SrPt3Sn in I4mm by ML-r²SCAN => shear modulus of elasticity 38.5 GPa
Nb4PtC3 in P63/mmc, (0001) surface by ML-PBEsol => surface energy 2.26 J/m²
RuMo/SiO2 by ML-r²SCAN (remark: a learned potential made the glass) => unrelaxed Wad 1.39 J/m²
N24H40O2 in P-1 by ML-r²SCAN+rVV10 => ΔEf -0.27 eV atom⁻¹
amorphous Sn78Ga14Zn8 oxide by ML-r²SCAN+rVV10 (remark: a learned potential made the glass) => energy of formation -1.76 eV atom⁻¹
Y3Sc6ZnSe8 in F-43m, #216, selenium–yttrium anti-site defect pair, charge: 0 by ML-r²SCAN+rVV10 => formation energy of a pair of neighbouring anti-site defects 5.09 eV
La12Ni6Zn in Im-3, #204, (100)-oriented surface by ML-r²SCAN => WF 2.75 eV
LaSiTe3 in R-3, #148, Si(i), in the growth that favours it most by ML-r²SCAN with HSE06 band edges (remark: further charges may be stable) => midgap formation energy 1.57 eV